Estimates, from a fitted model

Columns: ML-estimated static dielectric constant ε_s; ML-estimated bulk modulus [GPa]
sodium lithium molybdenum oxide NaLiMoO4: 6.1 50
strontium chromium molybdenum oxide SrCr0.99Mo0.01O4 (I41/a): 9 67
LaGdO3: 28 130
BaSi(GeO3)3: 9 110
Ba2ZnTeO6: 16 130
Ho3AlS6: 13 78
Al2H12S12Sr3: 8 24
I-43d Yb4Si3O12: 11 150
sodium gallium sulfide NaGaS2: 9 36
strontium magnesium nickel oxide Sr2Mg5NiO8: 11 120
gold(III) phosphate (C2/c): 5.3 27
AgTa0.23Nb0.77O3: 230 150
Cu0.68Fe0.32SeO3: 11 51
Fm-3m Ba2NbAlO6: 22 160
Bi0.7Y0.3VO4: 31 90
manganese diphosphide: 27 140
SrTi2(BO4)2: 22 90
ErZnO3: 15 160
hafnium tantalum copper oxide HfTa2CuO8 (P2/c): 24 170
neodymium manganese nickel oxide Nd2MnNiO6: 18 170
yttrium iron oxide Y3FeO6: 14 150
gadolinium niobium lead oxide GdNbPbO6: 23 140
WCBr2NO4: 7.7 17
Sr5Nb4S15: 38 56
Pbcm AgP0.59Sb0.41S3: 14 21
LuYO3: 17 160
ZnCu2Si2O7: 6.9 110
P-6c2 CuSn(GeO3)3: 8 110
C2/m Cu3Si2Br2O6: 6.0 43
mercury tin selenide Hg0.9Sn0.1Se: 27 48
sodium hafnate: 13 90
I4/mmm Ce2CaO4: 23 110